Surrogate-model predictions

## tetragonal In(001) covered by cubic HfMo$_2$(100)
estimated r2SCAN+rVV10 results
work of separation: 3.1 J/m²

## orthorhombic Bi$_2$TeO$_6$(010) covered by cubic NbIr$_3$(100)
estimated r2SCAN+rVV10 results
remark: this method failed a lab check: work of separation
work of separation: 3.17 J/m²

## cubic TaC(100) covered by orthorhombic Nb$_3$B$_4$(001)
estimated r2SCAN+rVV10 results
work of separation: 5.3 J/m²

## CoAl(110) on Zr-ended SrZrO3(010) (orthorhombic perovskite structure)
estimated r2SCAN+rVV10 results
remark: this method failed a lab check: a work of adhesion's change between two substrates
work of separation: 1.32 J/m²

## cubic NbN(100) covered by hexagonal ZrB$_2$(10-11)
estimated r2SCAN+rVV10 results
work of separation: 2.66 J/m²

## Ni(001) on NbC(110) (rock salt structure)
estimated r2SCAN+rVV10 results
remark: this method has passed no lab check, and failed one on pairs that react
work of separation: 4.49 J/m²

## cubic GaP(100) covered by hexagonal Ti$_2$GaC(0001)
estimated r2SCAN+rVV10 results
remark: this method failed a lab check: work of separation
work of separation: 3.64 J/m²

## tetragonal Zr$_5$Te$_4$(100) covered by cubic LuMg(100)
estimated r2SCAN+rVV10 results
work of separation: 1.31 J/m²

## Cc Cu2SiSe3(010) on Pm-3m Na3OCl(110)
estimated r2SCAN+rVV10 results
work of separation: 0.35 J/m²

## cubic Lu$_2$Ti$_2$O$_7$(100) covered by orthorhombic Ti$_3$B$_4$(001)
estimated r2SCAN+rVV10 results
remark: this method failed a lab check: work of separation
work of separation: 1.71 J/m²

## tetragonal Bi$_2$O$_2$Se(103) covered by hexagonal Pt$_2$B(0001)
estimated r2SCAN+rVV10 results
remark: this method failed a lab check: work of separation
work of separation: 1.51 J/m²

## hexagonal WSe$_2$(0001) covered by cubic Pd$_3$Sn(100)
estimated r2SCAN+rVV10 results
remark: this method failed a lab check: work of separation
work of separation: 1.31 J/m²